Machine-learning estimates, not calculations

orthorhombic TlF3(010) grown on orthorhombic Ca2SnO4(010) / ML-predicted r2SCAN+rVV10 / work of separation 1.56 J/m^2
Pm-3m ScAl3(100) on I-4 ZnGa2Se4(001) / ML-predicted r2SCAN+rVV10 (remark: this method failed a lab check: work of separation) / work of separation 1.66 J/m^2
tetragonal Cu2ZnGeS4(001) grown on cubic GaP(100) / ML-predicted r2SCAN+rVV10 / work of separation 1.93 J/m^2
orthorhombic MoP2(010) grown on α-Al(100) / ML-predicted r2SCAN+rVV10 / work of separation 1.66 J/m^2
delafossite PtCoO2(0001) grown on hexagonal Nd2O3(0001) / ML-predicted r2SCAN+rVV10 (remark: this method failed a lab check: work of separation) / work of separation 2.68 J/m^2
hexagonal Ru(10-10) grown on hexagonal LiO(0001) / ML-predicted r2SCAN+rVV10 (remark: this method failed a lab check: work of separation) / work of separation 1.21 J/m^2
rhombohedral B13C2(0001) grown on rhombohedral RbTmO2(0001) / ML-predicted r2SCAN+rVV10 (remark: this method failed a lab check: work of separation) / work of separation 0.56 J/m^2
P63/mmc Cd(10-11) on P4/mbm V3B2(100) / ML-predicted r2SCAN+rVV10 / work of separation 2.67 J/m^2
enargite Cu3AsS4(010) grown on monoclinic V2O5(001) / ML-predicted r2SCAN+rVV10 / work of separation 0.57 J/m^2
orthorhombic Co2Si(101) grown on ZrSi2-type HfGe2(021) / ML-predicted r2SCAN+rVV10 / work of separation 3.35 J/m^2
P63mc ZnO(11-20) on F-43m BeTe(110) / ML-predicted r2SCAN+rVV10 / work of separation 1.01 J/m^2
cubic NiAl(110) grown on cubic Sr3SnO(100) / ML-predicted r2SCAN+rVV10 / work of separation 1.61 J/m^2
monoclinic MoO2(10-1) grown on tetragonal Sr4P2O(101) / ML-predicted r2SCAN+rVV10 (remark: this method failed a lab check: work of separation) / work of separation 1.19 J/m^2
cubic LaSn3(111) grown on hexagonal Pm(0001) / ML-predicted r2SCAN+rVV10 / work of separation 2.14 J/m^2
tetragonal Ta2Si(101) grown on L12 CuAu3(100) / ML-predicted r2SCAN+rVV10 / work of separation 3.71 J/m^2
NiAl(110) on Si2N2O(110) (sinoite structure) / ML-predicted r2SCAN+rVV10 (remark: this method failed its lab check) / work of separation 1.65 J/m^2